{"formula": "YZrMo4", "sg": "F-43m", "xc": "ML-r²SCAN", "shear modulus [GPa]": 50}
{"formula": "a-In11Te46S43", "xc": "ML-r²SCAN+rVV10", "remark": "a learned potential made the glass", "formation energy [eV per atom]": -0.09}